Cr3CoIr4 (No. 139), (112) slab by ML-r2SCAN -> γ_surf 2.68 J m⁻²
RbCsS (No. 62), (101) slab by ML-r2SCAN -> γ_surf 0.23 J m⁻²
half-Heusler YNiSb by ML-HSE06 -> high-frequency dielectric constant 15.3
RbKGeS3 (No. 12), neutral vacancy on the potassium sublattice, K-rich regime by ML-r2SCAN -> formation energy E_f 4.32 eV